Estimates, from a fitted model

# ML-estimated Debye temperature [K]; ML-estimated bulk modulus [gigapascals]; ML-estimated highest phonon frequency [cm⁻¹]; ML-estimated atomic volume [Å^3]; ML-estimated shear modulus μ [GPa]
Ta2Cu1.87Si2.13 (P63/mmc): 410, 190, 453, 13.94, 104
Ce3 Cu1 S7 Si1: 299, 71, 517, 21.8, 34.0
TiZn1.576B0.394: 441, 130, 570, 13.95, 81
S6 Si2 Zn3: 298, 44, 573, 20.6, 21.8
Co1 Er2 Sc8: 267, 57, 229, 24.5, 25.9
Rb2AgBr3: 136, 17, 131, 35.0, 7.2
Mo0.71Nb0.29: 409, 240, 283, 16.20, 97
CsTa5Mo2: 202, 90, 243, 21.4, 43.3
Nb2 Rb3 Se11 (P2_1/c, no. 14): 154, 17, 316, 30.3, 8.9
Ag1 Ni2 Tl1: 217, 120, 216, 15.10, 35.3
B2 Co1 Lu1: 511, 190, 763, 11.03, 123
AgNi(MoO4)2: 306, 100, 915, 12.19, 28.3
Co6Ni6N: 428, 210, 400, 10.81, 80
Mg5 Ni1 Rh1: 358, 66, 320, 18.16, 32.9
Ca2 N2 Sr1: 381, 69, 426, 18.96, 34.9
Ba2CaZn2As2O2 (I4/mmm): 271, 58, 410, 20.5, 39.0